Rough figures, taken from calculations and perturbed at random.

In the approximate r²SCAN description of B on Ge's site next to Bi on Ge's site in diamond-cubic Ge (Fd-3m), the lowest energy found relative to the nearest pair (charge 0, 5.68 Å apart) is 0.42 eV.
Result for the V_Si defect in zircon (ZrSiO4) (remark: v_Si can rearrange into a lower defect), approximate PBE0 level, metastable transition level above valence band (-2/-3): 3.5 eV.
With approximate r²SCAN, the upper bound on the migration barrier (in all three dimensions) for interstitial Si (Si_i) diffusion in Ga2O3 (gallium oxide) (C2/m, no. 12, β-phase, charge state +4) (remark: In r2SCAN a form with the displaced host atom further from the guest, or the host further rearranged, lies up to 0.2 eV below the lowest compact form) is 2.96 eV.
What does approximate dielectric-dependent hybrid+SOC give for the electron barrier from the first layer into the second of a LaGa0.75Sc0.25O3/LaScO3 heterostructure on a (001) SrSnO3 substrate (remark: this method failed a lab check: barrier for electrons)? about 0.03 eV.
In the approximate HSE06 description of a nearest-neighbor V_O–Y_Zr pair in ordered Hf0.5Zr0.5O2 (Pc, no. 7, ordered alloy structure), the binding energy (positive if they attract) (between neutral defects) is about 3.94 eV.
With the approximate r²SCAN functional, the segregation energy (from the interior of GaAs) for Ge substituting for Al or Ga at the AlAs/GaAs(001) interface (0.78×10¹⁴/cm²) works out to 0.03 eV.
When a HgMgS (Hg content 25%)/HgMgS (Hg content 12.5%) heterostructure on a (001) GaAs substrate is treated with approximate HSE06+SOC, the hole barrier from the first layer into the second is about 0.31 eV.
We consider an InAlAs (In content 75%)/InAsP (P content 62.5%) heterostructure on a (001) InAs0.375P0.625 substrate, for which the approximate HSE06+SOC hole barrier from the first layer into the second is 0.4 eV.
Q: What is the approximate r²SCAN lowest energy found relative to the nearest pair (charge -2, 4.5 Å apart) for a nearest-neighbor Mg_Ga–Be_Ga pair in GaN (gallium nitride)? A: about -0.12 eV.
The transition level above valence band (+2/+1) that approximate PBE0 assigns to a nearest-neighbor V_N–Zr_Al pair in AlN (aluminum nitride) is about 2.36 eV.
Property: hole barrier from the lower sheet into the upper; system: the 2D heterostructure GaS/Mo0.75W0.25Se2 (remark: this method failed a lab check: barrier for holes); approximate r2SCAN+rVV10 with HSE06 band edges value: 1.2 eV.
Next is monoclinic Ba2TiO4(10-1) on top of cubic ZnTe(110), where approximate r2SCAN+rVV10 with HSE06 band edges puts the conduction offset (film less substrate) at about 1.51 eV.
With exchange and correlation described by approximate HSE06, the binding energy (positive if they attract) (between neutral defects) for F on O's site next to Y on Ti's site in anatase TiO2 (I41/amd) is 2.8 eV.
Estimated electron barrier from the first layer into the second for a ZnSeTe (Te content 68.75%)/InAlAs (In content 75%) heterostructure on a (110) ZnSe0.3125Te0.6875 substrate (remark: this method failed a lab check: barrier for electrons) (approximate HSE06+SOC): about -0.65 eV.
The approximate HSE06+SOC segregation energy from the bulk for B for Si in plane 4 (site 1, with 4 Si as neighbours) at a contact of amorphous Ti0.50Si0.50 on Si, sample 5 is -1.15 eV.
According to approximate HSE06+SOC, the hole barrier from the first layer into the second for a Zn0.125Cd0.875S0.6875Se0.3125/ZnCdSe (Zn content 50%) heterostructure on a (001) InP substrate equals about -0.4 eV.
Our approximate r²SCAN estimate of the segregation energy at the deepest site for Li dissolved in Ta at 650 K is -0.97 eV.
[approximate HSE06+SOC] The shift of the electron barrier for Ga-doped a-Ti0.50Ge0.50/Ge contact sample 1 (dopant on Ge site 1, layer 1, coordination: 1 Ti + 4 Ge) is about 0.11 eV.
